Surrogate-model predictions

| Formula | Space group | Case | Method | Result |
|---|---|---|---|---|
| diamond-cubic germanium | Fd$\bar{3}$m, no. 227 | Te$_\text{Ge}$-Mn$_\text{i}$ complex | surrogate HSE06 hybrid DFT | complex binding energy (E$_{F}$ at midgap, positive means attraction) -0.06 eV |
| corundum aluminum oxide | - | nickel diffusing interstitially, 1+ charge state | ML-r2SCAN meta-GGA | migration barrier 2.05 eV |